Crystal, Symmetry, System, Functional, Remark, Result
Li2(NH3)2Te, No. 12, -, ML-r2SCAN, -, ε∞ (r2SCAN) 3.43
KNb0.75Ta0.25O3–BaTi0.75Zr0.25O3 heterointerface (substrate: Sr0.5Pb0.5SnO3(001)), -, -, an ML model of a dielectric-dependent hybrid+SOC, this method failed a lab check, valence band offset of KTa0.25Nb0.75O3 with respect to BaZr0.25Ti0.75O3 0.12 eV
CuCd4O5 (110), No. 14, from the bulk band edges, ML-HSE06, -, ionization potential (IP) 5.65 eV
GaN channel with an a-Al0.9P0.1S1.6 dielectric, -, -, ML-r2SCAN with hybrid band edges, a learned potential made the glass; this method failed a lab check, electron tunneling barrier 2.02 eV